Estimated by a model fitted to DFT

Ge (Fd-3m), vacancy-mediated Nb_Ge (V_Ge partner), q = 0, diamond-cubic | surrogate HSE06 | energy barrier for diffusion (excluding formation): 1.57 eV
θ-Al2O3, interstitial Mo atoms, q = +3 | surrogate HSE06 | diffusion barrier: 1.62 eV
GeO2, Pd interstitial in the +1 charge state, α-quartz | ML-estimated r2SCAN | migration energy: 0.49 eV
3C-SiC, -2 state of vacancy-mediated Sr_Si (V_Si partner) | ML-predicted r2SCAN | migration barrier: 4.05 eV